Estimates, from a fitted model

Columns: ML-estimated Debye temperature θ_D [kelvins]; ML-estimated linear thermal expansion coefficient [10⁻⁶/K]; ML-estimated bulk modulus [GPa]
titanium orthosilicate (TiSiO4) (I4_1/amd): 792, 5.3, 220
ScAl0.8Ga1.2: 406, 15, 90
NdZn2AgS4: 280, 12, 66
BaAg2SnTe4: 142, 17, 28
Ni0.59Au0.41 (Fm-3m): 262, 14, 180
TiGa5Fe: 367, 15, 110
Ni4Sc3Sn13: 265, 15, 80
ScZn4Au: 309, 16, 100
Co2SiAu: 324, 12, 210
CeGe0.24B0.76Pt3: 230, 10, 160
Cu2Os2O7: 399, 5.6, 180
Sr0.5Ca0.5Fe2As2: 267, 17, 66
Na0.08K1.92Se: 198, 31, 19
CaAu6: 177, 15, 120
Cr0.98Fe0.02: 613, 7.5, 160
CuBi2AsSe2: 174, 13, 44